1. melt-quenched amorphous Y-Si-Ti-O (cation ratio Y:Si:Ti = 57:37:6): ML-r²SCAN (remark: a learned potential made the glass) E$_{form}$ -3.45 eV per atom